Learned estimates of DFT results for materials that may not exist (not calculations).

Task: estimate the ML-r2SCAN result for IrPd₂Y₅ (Pbam).
Answer: formation energy with SOC -0.73 eV per atom

Task: estimate the ML-r2SCAN result for Ge₂La₂Ru (P4/mbm).
Answer: formation energy with SOC -0.72 eV per atom